Properties predicted by machine learning for known or invented materials.

ML-r2SCAN run on AuPb2 on GaN(0001) finished: interface energy per unit area = 1.49 J/m^2
ML-r2SCAN+rVV10 run on a-La0.74Mg0.26O1.37 (remark: a learned potential made the glass) finished: Young modulus = 83 GPa
ML-r2SCAN with HSE06 band edges run on Ca3MgO4 (space group Cmmm, #65), point defect Li_{Ca}, under the most favorable growth conditions for the defect (remark: further charges may be stable) finished: energy of defect formation with the Fermi level at the gap centre = -0.78 eV
ML-r2SCAN+D3 run on a-Al26Se74 (remark: a learned potential made the glass) finished: formation energy = -0.44 eV atom⁻¹
ML-r2SCAN+D3 run on a-Ge8Se61Te31 (remark: a learned potential made the glass) finished: formation energy = 0.01 eV atom⁻¹
ML-r2SCAN+U run on (100)-oriented CaNi2(AsO4)2 surface (space group P2/m, #10), from the bulk band edges finished: ionisation energy = 7.60 eV
ML-r2SCAN run on Mn (space group P63/mmc, #194), isolated P solute atom finished: heat of solution ΔH_sol from the pure element = -0.79 eV
ML-r2SCAN run on a-La0.65Si0.24Sc0.11O1.62 (remark: a learned potential made the glass) finished: predicted band gap Eg including band-tail states = 4.21 eV